ML-r²SCAN gives Zr3MgO [Cmcm, orthorhombic] an electrical resistivity at 300 K of 57 μΩ cm. ML-r²SCAN gives Al8Ag4Ca [I4/mmm, tetragonal] an E_f of -0.16 eV atom⁻¹.